Task: estimate the ML-HSE06 result for trigonal Na2MgAl10O16F2 (P3m1).
Answer: estimated band gap 6.07 eV

Task: estimate the ML-HSE06 result for CsHgFe2Cl8 (C2).
Answer: estimated band gap 0.92 eV

Task: estimate the ML-HSE06 result for Fr2Rb3NaNb2S8 (P-4).
Answer: estimated band gap 3.13 eV

Q: What does ML-evGW0 give for triclinic ordered KSbSe0.5S1.5 (P1)?
A: The estimated band gap is 2.72 eV.